| Compound | Symmetry | Method | Remark | Result |
|---|---|---|---|---|
| LuHO2 | P1, no. 1 | ML-r2SCAN+U | - | bulk modulus 121 GPa |
| amorphous Ge25Si22Te24Se29 | - | ML-r2SCAN+D3 | a learned potential made the glass | formation energy -0.08 eV/atom |